Estimated by a model fitted to DFT

With ML-predicted DFT (r2SCAN), we obtain for As migration by the vacancy mechanism in GaP in F-43m (zinc-blende, on Ga's site, paired with a vacancy of Ga, charge -1) a migration barrier of 2.53 eV. With ML-estimated DFT (r2SCAN), we obtain for C migration by the interstitial mechanism in Si in Fd-3m (diamond-cubic, charge +2) a migration barrier of 0.84 eV. With ML-predicted DFT (r2SCAN), we obtain for interstitial yttrium (Y_i) diffusion in hexagonal GaN in P63mc (wurtzite, +3 charge state) a migration barrier of 1.63 eV. Calculations on interstitial manganese (Mn_i) diffusion in tetragonal SnO in P4/nmm (tetragonal, neutral) with estimated hybrid DFT (HSE06) yield a migration barrier of 0.52 eV. Calculations on diffusion of oxygen-site arsenic via oxygen vacancies in monoclinic ZrO2 in P21/c (monoclinic, -1 charge state) with ML-DFT (r2SCAN) yield a migration barrier of 2.9 eV. With ML-estimated DFT (r2SCAN), we obtain for Ca migration by the vacancy mechanism in Ge in Fd-3m (diamond-cubic, on Ge's site, paired with a vacancy of Ge, charge -2) a migration barrier of 1.9 eV. With ML-predicted DFT (r2SCAN), we obtain for vanadium migration by the interstitial mechanism in ZnS in F-43m (zinc-blende, charge 0) a migration barrier of 1.06 eV. With ML-predicted hybrid DFT (HSE06), we obtain for interstitial phosphorus (P_i) diffusion in monoclinic ordered Hf0.5Zr0.5O2 in Pc (ordered ferroelectric, +1 charge state) a migration barrier of 1.06 eV.